At the ML-r2SCAN level, a (0001) slab of VPt2 intermetallic (P-3m1) shows an E_surf of 1.32 J m⁻².
At the ML-r2SCAN+rVV10 level, a Re(0001)/delafossite-structured PtCoO2(11−20) stack (remark: this method failed a lab check) shows an interface separation energy of 3.30 J m⁻².
At the ML-r2SCAN level, a (110) slab of gallium germanide (Ga4Ge3) (C2/c) shows an E_surf of 0.75 J m⁻².
According to ML-HSE06, Te_{Ca} in calcium aluminum telluride (CaAl4Te7) (Pmn21) (remark: further charges may be stable) has a donor level (0/+) above Ev of 0.50 eV.
At the ML-r2SCAN+rVV10 with HSE06 band edges level, a TiSi2(001) (Fddd)/LiTaO3(11-20) (R3c) Schottky contact (remark: this method failed a lab check) shows a barrier height ΦBn of 0.94 eV.
According to ML-r2SCAN, Be5Si2N6 (Pmm2) has a mh* of 1.03 m_0.
At the ML-r2SCAN+rVV10 level, amorphous Ba93Ni7 oxynitride with 7% N (remark: a learned potential made the glass) shows a density ρ of 5.51 g/cm3.
According to ML-r2SCAN+rVV10, Si14H19P7 (P-1) has an electron effective mass of 1.79 m_0.